{"compound": "amorphous N64Ti36 oxide", "method": "ML-r2SCAN+rVV10", "remark": "a learned potential made the glass", "modulus of elasticity [GPa]": 53}
{"compound": "non-crystalline Si-Zr-La-O-N (cation ratio Si:Zr:La = 66:19:15, N/(N+O) = 0.2)", "method": "ML-r2SCAN+rVV10", "remark": "a learned potential made the glass", "modulus of elasticity [GPa]": 98}
{"compound": "amorphous nickel-tungsten (60 at.% Ni and 40 at.% W)", "method": "ML-r2SCAN", "remark": "a learned potential made the glass; the modulus is about 15% above a fully relaxed glass's", "modulus of elasticity [GPa]": 179}
{"compound": "a-Fe–Hf–P (55 at.% Fe, 26 at.% Hf and 19 at.% P)", "method": "ML-r2SCAN", "remark": "a learned potential made the glass; the modulus is about 15% above a fully relaxed glass's", "modulus of elasticity [GPa]": 138}
{"compound": "a-Sr–W–As–Sb (36 at.% Sr, 26 at.% W, 22 at.% As and 16 at.% Sb)", "method": "ML-r2SCAN+rVV10", "remark": "a learned potential made the glass", "modulus of elasticity [GPa]": 43.2}
{"compound": "amorphous Zn77Si15Sn8 oxide", "method": "ML-r2SCAN+rVV10", "remark": "a learned potential made the glass", "modulus of elasticity [GPa]": 93}
{"compound": "non-crystalline Hf0.67Y0.12Zr0.12Si0.09Ox", "method": "ML-r2SCAN+rVV10", "remark": "a learned potential made the glass", "modulus of elasticity [GPa]": 137}
{"compound": "non-crystalline W–Ti–N (19 at.% W, 11 at.% Ti and 70 at.% N)", "method": "ML-r2SCAN", "remark": "a learned potential made the glass; the modulus is about 15% above a fully relaxed glass's", "modulus of elasticity [GPa]": 110}
{"compound": "non-crystalline Nb–Se–S (6 at.% Nb, 78 at.% Se and 16 at.% S)", "method": "ML-r2SCAN+rVV10", "remark": "a learned potential made the glass", "modulus of elasticity [GPa]": 12.4}
{"compound": "non-crystalline As–Sb–Se (6 at.% As, 49 at.% Sb and 45 at.% Se)", "method": "ML-r2SCAN+rVV10", "remark": "a learned potential made the glass", "modulus of elasticity [GPa]": 22.5}
{"compound": "non-crystalline Si0.44Al0.24P0.21Zn0.11Ox", "method": "ML-r2SCAN+rVV10", "remark": "a learned potential made the glass", "modulus of elasticity [GPa]": 66}
{"compound": "a-Fe–Co–B (46 at.% Fe, 33 at.% Co and 21 at.% B)", "method": "ML-r2SCAN", "remark": "a learned potential made the glass; the modulus is about 15% above a fully relaxed glass's", "modulus of elasticity [GPa]": 181}
{"compound": "non-crystalline SiInOx (Si:In = 89:11)", "method": "ML-r2SCAN+rVV10", "remark": "a learned potential made the glass", "modulus of elasticity [GPa]": 65}
{"compound": "amorphous Fe82Zn18 oxide", "method": "ML-r2SCAN+rVV10", "remark": "a learned potential made the glass", "modulus of elasticity [GPa]": 99}
{"compound": "a-Fe–Y–B (75 at.% Fe, 7 at.% Y and 18 at.% B)", "method": "ML-r2SCAN", "remark": "a learned potential made the glass; the modulus is about 15% above a fully relaxed glass's", "modulus of elasticity [GPa]": 140}
{"compound": "amorphous Zr46W29Nb11Mo14", "method": "ML-r2SCAN", "remark": "a learned potential made the glass; the modulus is about 15% above a fully relaxed glass's", "modulus of elasticity [GPa]": 97}
{"compound": "non-crystalline Ag–Ge–S (19 at.% Ag, 29 at.% Ge and 52 at.% S)", "method": "ML-r2SCAN+rVV10", "remark": "a learned potential made the glass", "modulus of elasticity [GPa]": 35.9}
{"compound": "amorphous Ge25Te48Se27", "method": "ML-r2SCAN+rVV10", "remark": "a learned potential made the glass", "modulus of elasticity [GPa]": 17.9}
{"compound": "amorphous Si77Zn11Al12 oxide", "method": "ML-r2SCAN+rVV10", "remark": "a learned potential made the glass", "modulus of elasticity [GPa]": 67}
{"compound": "amorphous Ni35Fe21Co31P13", "method": "ML-r2SCAN", "remark": "a learned potential made the glass; the modulus is about 15% above a fully relaxed glass's", "modulus of elasticity [GPa]": 139}
{"compound": "non-crystalline Hf-Si-O-N (cation ratio Hf:Si = 72:28, N/(N+O) = 0.43)", "method": "ML-r2SCAN+rVV10", "remark": "a learned potential made the glass", "modulus of elasticity [GPa]": 154}
{"compound": "amorphous Nb89P11 oxynitride with 50% N", "method": "ML-r2SCAN+rVV10", "remark": "a learned potential made the glass", "modulus of elasticity [GPa]": 121}
{"compound": "non-crystalline Ge–Sb–Te (42 at.% Ge, 27 at.% Sb and 31 at.% Te)", "method": "ML-r2SCAN+rVV10", "remark": "a learned potential made the glass", "modulus of elasticity [GPa]": 34.5}
{"compound": "amorphous Mo77Al23 oxide", "method": "ML-r2SCAN+rVV10", "remark": "a learned potential made the glass", "modulus of elasticity [GPa]": 45.4}